Surrogate-model predictions (not calculations):

1. amorphous Si59Mg41 oxynitride with 13% N: ML-r²SCAN with HSE06's shift (remark: a learned potential made the glass; this method failed a lab check) estimated band gap energy by the Tauc method 5.61 eV
2. melt-quenched amorphous Zr₀.₆₃Ti₀.₂₆Si₀.₁₁O₂: ML-r²SCAN with HSE06's shift (remark: a learned potential made the glass; this method failed a lab check) estimated band gap energy by the Tauc method 4.42 eV
3. melt-quenched amorphous Si₀.₂₉Te₀.₃Se₀.₄₁: ML-r²SCAN with HSE06's shift (remark: a learned potential made the glass; this method failed a lab check) estimated band gap energy by the Tauc method 1.57 eV
4. melt-quenched amorphous Al₀.₉₃Zr₀.₀₇O₁.₅₃₅: ML-r²SCAN with HSE06's shift (remark: a learned potential made the glass; this method failed a lab check) estimated band gap energy by the Tauc method 5.70 eV
5. melt-quenched amorphous Si₀.₄₉Ti₀.₂₆Mg₀.₁₇B₀.₀₈O₁.₇₉: ML-r²SCAN with HSE06's shift (remark: a learned potential made the glass; this method failed a lab check) estimated band gap energy by the Tauc method 4.56 eV
6. melt-quenched amorphous La₀.₄₇Bi₀.₃₅Nb₀.₁₈O₁.₆₈: ML-r²SCAN with HSE06's shift (remark: a learned potential made the glass; this method failed a lab check) estimated band gap energy by the Tauc method 3.64 eV
7. melt-quenched amorphous Nb₀.₄₇Ti₀.₂₈Ba₀.₁₆Si₀.₀₉O₂.₀₇₅: ML-r²SCAN with HSE06's shift (remark: a learned potential made the glass; this method failed a lab check) estimated band gap energy by the Tauc method 4.25 eV
8. melt-quenched amorphous La₀.₁₈Ag₀.₀₉Se₀.₇₃: ML-r²SCAN with HSE06's shift (remark: a learned potential made the glass; this method failed a lab check) estimated band gap energy by the Tauc method 1.38 eV
9. melt-quenched amorphous Te₀.₆₅Si₀.₃₅O₂: ML-r²SCAN with HSE06's shift (remark: a learned potential made the glass; this method failed a lab check) estimated band gap energy by the Tauc method 3.70 eV
10. amorphous Ta43Ti38Ba19 oxide: ML-r²SCAN with HSE06's shift (remark: a learned potential made the glass; this method failed a lab check) estimated band gap energy by the Tauc method 4.36 eV
11. melt-quenched amorphous InOxNy (O:N = 50:50): ML-r²SCAN with HSE06's shift (remark: a learned potential made the glass; this method failed a lab check) estimated band gap energy by the Tauc method 1.46 eV
12. melt-quenched amorphous Ta₀.₄₃Al₀.₃₉Hf₀.₁₈O₂.₀₂: ML-r²SCAN with HSE06's shift (remark: a learned potential made the glass; this method failed a lab check) estimated band gap energy by the Tauc method 4.91 eV
13. amorphous Ge60Te23Se17: ML-r²SCAN with HSE06's shift (remark: a learned potential made the glass; this method failed a lab check) estimated band gap energy by the Tauc method 0.40 eV
14. melt-quenched amorphous W₀.₇₂Mg₀.₂₆Y₀.₀₂O₂.₄₅: ML-r²SCAN with HSE06's shift (remark: a learned potential made the glass; this method failed a lab check) estimated band gap energy by the Tauc method 4.27 eV
15. amorphous Ag11Nb48Se41: ML-r²SCAN with HSE06's shift (remark: a learned potential made the glass; this method failed a lab check) estimated band gap energy by the Tauc method 2.00 eV
16. amorphous Sb21As16Se63: ML-r²SCAN with HSE06's shift (remark: a learned potential made the glass; this method failed a lab check) estimated band gap energy by the Tauc method 1.40 eV
17. amorphous Hf54Zr33Al8Na5 oxide: ML-r²SCAN with HSE06's shift (remark: a learned potential made the glass; this method failed a lab check) estimated band gap energy by the Tauc method 5.31 eV
18. amorphous Al97Y3 oxynitride with 50% N: ML-r²SCAN with HSE06's shift (remark: a learned potential made the glass; this method failed a lab check) estimated band gap energy by the Tauc method 4.18 eV
19. melt-quenched amorphous SiAlLaBOxNy (Si:Al:La:B = 43:35:14:8, O:N = 59:41): ML-r²SCAN with HSE06's shift (remark: a learned potential made the glass; this method failed a lab check) estimated band gap energy by the Tauc method 4.91 eV
20. amorphous As16Zr53Se31: ML-r²SCAN with HSE06's shift (remark: a learned potential made the glass; this method failed a lab check) estimated band gap energy by the Tauc method 2.58 eV
21. amorphous Ir60Si40 oxynitride with 24% N: ML-r²SCAN with HSE06's shift (remark: a learned potential made the glass; this method failed a lab check) estimated band gap energy by the Tauc method 3.45 eV
22. melt-quenched amorphous Hf₀.₄₉Ca₀.₂₇Sc₀.₂₄O₁.₆₁: ML-r²SCAN with HSE06's shift (remark: a learned potential made the glass; this method failed a lab check) estimated band gap energy by the Tauc method 5.52 eV
23. melt-quenched amorphous Ti₀.₆₁Ta₀.₃₉O₂.₁₉₅: ML-r²SCAN with HSE06's shift (remark: a learned potential made the glass; this method failed a lab check) estimated band gap energy by the Tauc method 4.17 eV
24. melt-quenched amorphous Ta₀.₂₄Ge₀.₂₆Se₀.₅: ML-r²SCAN with HSE06's shift (remark: a learned potential made the glass; this method failed a lab check) estimated band gap energy by the Tauc method 1.64 eV